amorphous Zr34As28Te38 (at.%); ML-r2SCAN with HSE06's shift (remark: a learned potential made the glass; this method failed a lab check); predicted Eg (Tauc): 1.4 eV
B4OsTa(001) surface (space group #51); ML-r²SCAN; work function Φ: 4.7 eV